Estimates from a network trained on simulations

Formula	Symmetry	Theory	Effective mass of a hole (m*$_h$) [m_0]
Cs2CuBr4	P3c1	ML-r²SCAN+U+rVV10	3.17
orthorhombic In$_2$BrCl	Pmc2$_1$	ML-r²SCAN+rVV10	0.46
monoclinic Y$_3$Rb$_2$IO$_6$	C2/m	ML-r²SCAN	1.88
C8H14S4	P-1	ML-r²SCAN+rVV10	4.8
Mg3CdO4	C2	ML-r²SCAN	1.96
triclinic GaGe$_2$SbTe$_6$	P1	ML-r²SCAN+rVV10	0.59
C7H10BrNO4S	P-1	ML-r²SCAN+rVV10	8.3
tetragonal LiNdCl$_4$	I4$_1$/a	ML-r²SCAN+rVV10	2.99